Output of a DFT surrogate for materials that may not exist

Q: What does ML-r2SCAN, from the Fermi surface give for Al4Si (I4/m)?
A: The mean free-carrier plasma frequency ωpl is 9.91 eV.

Task: estimate the ML-r2SCAN meta-GGA result for Ni3AgSb2P2Rh2 (P6_3mc).
Answer: plasma energy ħω_p 3.69 eV